| crystal | space group | theory | result |
|---|---|---|---|
| GaNSeCl3 | P21/c | ML-r²SCAN+rVV10 | hole mass 8.2 m_e |
| Bi2Ge3S6 | P-1 | ML-r²SCAN | hole mass 0.87 m_e |
| In3 O6 Pt1 | #148 | ML-r²SCAN+U | hole mass 5.9 m_e |
| Cu1 F1 O2 Sb1 | #11 | ML-r²SCAN+rVV10 | hole mass 2.04 m_e |
| Ba1 F5 Ru1 | #14 | ML-r²SCAN | hole mass 18.5 m_e |
| Ag3 Ba1 F9 Pt1 | #5 | ML-r²SCAN+rVV10, averaged at 300 K | mean hole mass 9.4 mₑ |
| CoMoO3(HgO3)·H2O | #2 | ML-r²SCAN+U | hole mass 6.5 m_e |
| Ag3AuS2 | R-3m | ML-r²SCAN | hole mass 0.88 m_e |
| As1 B6 P5 | #21 | ML-HSE06 with spin-orbit coupling where it matters, averaged at 300 K | mean hole mass in HSE06 0.36 mₑ |
| ordered Ba0.5Ca0.5YF5 | #139 | ML-r²SCAN+rVV10 | hole mass 4.9 m_e |
| Sr4Sc2O6Te | Pccn | ML-r²SCAN+rVV10 | hole mass 1.00 m_e |
| Cl1 F1 O6 Te2 Y6 | #160 | ML-r²SCAN+rVV10 | hole mass 0.67 m_e |
| Cs1 Er1 Se3 Zn1 | #36 | ML-r²SCAN+rVV10 | hole mass 0.72 m_e |
| Ca2 O7 Sr1 Ti2 | #139 | ML-r²SCAN | hole mass 2.06 m_e |
| ordered Li3OI0.5Cl0.5 | #123 | ML-r²SCAN+rVV10 | hole mass 1.74 m_e |
| Gd2 Hf2 O32 Sr19 Ta2 | #14 | ML-r²SCAN | hole mass 6.9 m_e |
| Br7 Hg3 Rb1 | #12 | ML-r²SCAN+rVV10 | hole mass 2.06 m_e |
| Ca3 Cu1 O4 | #65 | ML-r²SCAN+U | hole mass 2.52 m_e |
| Ag1 Na1 Np1 S3 | #11 | ML-r²SCAN+rVV10 | hole mass 2.59 m_e |
| Ag1 As1 Cl4 O9 Pu3 | #82 | ML-r²SCAN | hole mass 12.6 m_e |
| Cs3In2Cl9 | Cmmm | ML-r²SCAN+rVV10 | hole mass 2.66 m_e |
| I3 P4 S1 Se2 U3 | #62 | ML-r²SCAN+rVV10 | hole mass 13.7 m_e |
| As1 Ge1 La2 N5 | #36 | ML-r²SCAN | hole mass 1.26 m_e |
| Ca1 Cr2 F14 Sr2 | #13 | ML-r²SCAN+U | hole mass 19.8 m_e |
| Ag1 Ge4 O14 Rh2 | #2 | ML-r²SCAN+U | hole mass 4.5 m_e |
| ScCoO3 | P63/m | ML-r²SCAN+U | hole mass 5.2 m_e |
| NiInAtO6 | P42nm | ML-r²SCAN+U | hole mass 7.1 m_e |
| C10H32MgN6O16S2 | #2 | ML-r²SCAN+U+rVV10 | hole mass 15.7 m_e |
| Ba1 F18 Np2 Rb2 Si1 | #8 | ML-r²SCAN+rVV10 | hole mass 48 m_e |
| Bi2 In1 La1 Se6 | #189 | ML-r²SCAN+rVV10 | hole mass 0.93 m_e |
| C28H46Li2N4 | #2 | ML-r²SCAN+rVV10 | hole mass 10.0 m_e |
| Br2 Ca1 F1 K1 | #11 | ML-r²SCAN+rVV10 | hole mass 3.5 m_e |